## Li₃Ca₂(P₂O₇)₂ (P1, no. 1)
ML-r2SCAN+U results
shear modulus: 30.4 GPa

## Sc₃ZnInN₁₀ (C2, no. 5)
ML-r2SCAN+rVV10 results
isotopically pure average lattice thermal conductivity at 300 K (r2SCAN, BTE): 4.0 W/(m·K)

## Zr2ScN (P63/mmc), (10-10) surface
ML-r2SCAN results
WF: 3.54 eV

## K₂GaAs₂ (P2₁/c, no. 14)
ML-r2SCAN+rVV10 results
conduction-band effective mass: 0.95 mₑ

## Ba₂PbTi₄SnO₁₂ (Pmm2, no. 25)
ML-r2SCAN results
E_f: -2.95 eV atom⁻¹

## Ba₃LaInSe₆ (R3̄c, no. 167), (011̄2) facet, from the bulk band edges
ML-HSE06 results
ionization energy: 4.61 eV

## Ba₂CaThO₆ (Fm3̄m, no. 225)
ML-r2SCAN results
predicted bandgap: 0.00 eV

## Sr₂YPaAs₄ (P2/m, no. 10)
ML-r2SCAN results
optical dielectric constant: 12.3

## Bi₂Zr₃O₉ (I4̄3d, no. 220)
ML-r2SCAN+U results
shear modulus: 66 GPa

## Fe3Co3Mo3As2O20 (P63)
ML-r2SCAN+U results
conduction-band effective mass: 12.7 mₑ

## HfRh₃/diamond (110) Schottky junction
ML-r2SCAN results
interfacial energy per unit area (γ_int): 4.04 J/m²

## SrZrO3/PbHfO3 on LaAl0.5Lu0.5O3(001)
an ML model of a dielectric-dependent hybrid + SOC results
remark: this method failed a lab check
electron barrier from SrZrO₃ into PbHfO₃: -1.40 eV

## DyBiBSe₄ (Imm2, no. 44)
ML-HSE06 results
remark: 4f levels left out
predicted bandgap: 0.61 eV

## P-3m1 Pr2O3(0001) on I41/amd YVO4(100)
ML-r2SCAN+rVV10 results
remark: this method failed a lab check
ideal work of separation (W_sep): 1.30 J/m²

## NaLaAs₄S₅ (I4₁/amd, no. 141)
ML-r2SCAN results
ε_∞ (r2SCAN): 6.49

## Td-WTe₂/monolayer molybdenum diselenide
ML-r2SCAN+rVV10 results
unrelaxed separation energy per unit area: 0.27 J/m²